The following values are all machine-learning estimates of the named functional's results, rather than calculations or measurements. Some random noise has been added.

Estimated dopant segregation energy for the N_Ge substitutional defect at the interface of Ge(100) with an overlayer of W (remark: an idealized interface) (estimated r²SCAN): -2.64 eV.
Property: segregation energy (dopant energy at the best interface site minus that inside the semiconductor); system: a single Zr interstitial in the interfacial region of Pd$_{2}$Ge (Fe2P type)/SiGe(100) (remark: an idealized interface); estimated r²SCAN value: about -2.44 eV.
Result for the Zn/Si(110) interface with Pt at an interstitial site (remark: an idealized interface), estimated r²SCAN level, segregation energy per atom (most stable interface position minus a position inside the semiconductor): -2.17 eV.
Method: estimated r²SCAN; property: segregation energy (energy change on moving the dopant from inside the semiconductor to its most stable interface site); structure: Mg occupying one Si site where V$_{4}$As$_{3}$ (relaxed from COD 1527137) meets Si(111) (remark: an idealized interface); value: -1.91 eV.
The estimated r²SCAN number for the segregation energy (energy change on moving the dopant from inside the semiconductor to its most stable interface site) of the Cr$_{3}$Si (A15)/SiGe(100) heterointerface hosting the Au interstitial (remark: an idealized interface) is -2.3 eV.
The estimated r²SCAN result for the bulk-to-interface segregation energy of Ga on a host lattice site at the junction of PtIn$_{2}$ and Si(111) (remark: an idealized interface) is about -1.01 eV.
The value we adopt for the estimated r²SCAN solute segregation energy (energy with the dopant at its preferred interface site less that with it in the semiconductor) of an interstitial Al atom at the interface of ZrMo$_{2}$ on Ge(111) (remark: an idealized interface) is -2.2 eV.
Using estimated r²SCAN, we find that the segregation energy (final minus initial energy as the dopant leaves the semiconductor interior for the best interface site) for amorphous Lu$_{0.8}$Ti$_{0.2}$O$_{1.6}$ on Si(100) with S on the Si sublattice at the interface (remark: an idealized interface; a learned potential made the glass) is -1.48 eV.
The entry for the Hf_i defect at the interface of Lu on Si(100) (remark: an idealized interface) records the estimated r²SCAN solute segregation energy (energy with the dopant at its preferred interface site less that with it in the semiconductor) as -2.83 eV.
